Properties predicted by machine learning for real and hypothetical materials (not simulated directly).

Task: estimate the ML-r2SCAN+rVV10 with HSE06 band edges result for the PbF2(110) [Fm-3m]/AlInP2(112) [P-4m2] [zincblende (110)] heterojunction.
Answer: valence band lineup (PbF2 measured from AlInP2) -2.84 eV

Q: What does ML-r2SCAN+rVV10 with HSE06 band edges give for P-3c1 Mg4Ta2O9(0001) on P-3m1 PtS2(0001)?
A: The valence band lineup (Mg4Ta2O9 measured from PtS2) is -0.34 eV.

Task: estimate the ML-r2SCAN+rVV10 with HSE06 band edges result for the ErAuSn(100) [F-43m]/MnTe(11-20) [P63/mmc] heterojunction (remark: 4f levels left out).
Answer: valence band lineup (ErAuSn measured from MnTe) 0.71 eV

Task: estimate the ML-r2SCAN+rVV10 with HSE06 band edges result for the Ba2TiSi2O8(100) [P4bm]/Ba2PdF6(100) [Cmce] heterojunction.
Answer: valence band lineup (Ba2TiSi2O8 measured from Ba2PdF6) -0.54 eV

Q: What does ML-r2SCAN+rVV10 with HSE06 band edges give for the SrZrO3(100) [Pm-3m]/SnO2(100) [P42/mnm] heterojunction?
A: The valence band lineup (SrZrO3 measured from SnO2) is 0.90 eV.

Task: estimate the ML-r2SCAN+rVV10 with HSE06 band edges result for Fm-3m Li2Te(111) on R-3m Sb2Te3(0001).
Answer: valence band lineup (Li2Te measured from Sb2Te3) -0.02 eV

Task: estimate the ML-r2SCAN+rVV10 with HSE06 band edges result for the CaGeN2(001) [I-42d]/ZnO(11-20) [P63mc] heterojunction, lattice match 2.
Answer: valence band lineup (CaGeN2 measured from ZnO) 0.66 eV

Task: estimate the ML-r2SCAN+rVV10 with HSE06 band edges result for the InI(111) [Cmcm]/ZnGeP2(110) [I-42d] heterojunction.
Answer: valence band lineup (InI measured from ZnGeP2) 0.16 eV

Q: What does ML-r2SCAN+rVV10 with HSE06 band edges give for the InGaO3(11-20) [P63/mmc]/SrHBr(001) [P4/nmm] heterojunction?
A: The valence band lineup (InGaO3 measured from SrHBr) is -0.19 eV.

Task: estimate the ML-r2SCAN+rVV10 with HSE06 band edges result for the SrF2(110) [Fm-3m]/SrTiO3(100) [Pm-3m] heterojunction, lattice match 2.
Answer: valence band lineup (SrF2 measured from SrTiO3) -2.86 eV

Q: What does ML-r2SCAN+rVV10 with HSE06 band edges give for F-43m SiGe(110) on Pm-3m KZnF3(110)?
A: The valence band lineup (SiGe measured from KZnF3) is 4.58 eV.

Task: estimate the ML-r2SCAN+rVV10 with HSE06 band edges result for the SrMg2Bi2(0001) [P-3m1]/SiO2(10-10) [P3221] heterojunction.
Answer: valence band lineup (SrMg2Bi2 measured from SiO2) 5.02 eV

Task: estimate the ML-r2SCAN+rVV10 with HSE06 band edges result for the ZnSnP2(110) [I-42d]/RbHoS2(10-14) [R-3m] heterojunction (remark: 4f levels left out).
Answer: valence band lineup (ZnSnP2 measured from RbHoS2) 1.00 eV

Q: What does ML-r2SCAN+rVV10 with HSE06 band edges give for the InN(10-10) [P63mc]/CdSe(110) [F-43m] heterojunction?
A: The valence band lineup (InN measured from CdSe) is -0.14 eV.

Q: What does ML-r2SCAN+rVV10 with HSE06 band edges give for the SiS2(010) [Ibam]/Ba2PCl(10-14) [R-3m] heterojunction?
A: The valence band lineup (SiS2 measured from Ba2PCl) is -2.92 eV.

Q: What does ML-r2SCAN+rVV10 with HSE06 band edges give for the RuS2(100) [Pa-3]/SrTiO3(100) [Pm-3m] heterojunction?
A: The valence band lineup (RuS2 measured from SrTiO3) is 0.45 eV.

Task: estimate the ML-r2SCAN+rVV10 with HSE06 band edges result for the Ag2BaSnSe4(010) [I222]/PbS(100) [Fm-3m] heterojunction.
Answer: valence band lineup (Ag2BaSnSe4 measured from PbS) -0.04 eV

Task: estimate the ML-r2SCAN+rVV10 with HSE06 band edges result for the Ba5Sb4(100) [Cmce]/GaAs(100) [F-43m] heterojunction.
Answer: valence band lineup (Ba5Sb4 measured from GaAs) 0.17 eV

Task: estimate the ML-r2SCAN+rVV10 with HSE06 band edges result for the LiI(111) [Fm-3m]/Sr2PdO3(001) [Immm] heterojunction.
Answer: valence band lineup (LiI measured from Sr2PdO3) -0.56 eV

Q: What does ML-r2SCAN+rVV10 with HSE06 band edges give for the MgF2(110) [P42/mnm]/GaAs(110) [F-43m] heterojunction, lattice match 2?
A: The valence band lineup (MgF2 measured from GaAs) is -6.50 eV.

Task: estimate the ML-r2SCAN+rVV10 with HSE06 band edges result for the RbCl(110) [Fm-3m]/RbAgO(101) [I4/mmm] heterojunction.
Answer: valence band lineup (RbCl measured from RbAgO) -2.60 eV

Task: estimate the ML-r2SCAN+rVV10 with HSE06 band edges result for P-3m1 HfS2(0001) on Fm-3m Xe(100).
Answer: valence band lineup (HfS2 measured from Xe) 1.22 eV

Task: estimate the ML-r2SCAN+rVV10 with HSE06 band edges result for the AgCl(100) [Fm-3m]/ZnO(11-20) [P63mc] heterojunction.
Answer: valence band lineup (AgCl measured from ZnO) 0.47 eV

Q: What does ML-r2SCAN+rVV10 with HSE06 band edges give for the InPO4(010) [Cmcm]/PbTe(100) [Fm-3m] heterojunction?
A: The valence band lineup (InPO4 measured from PbTe) is -3.42 eV.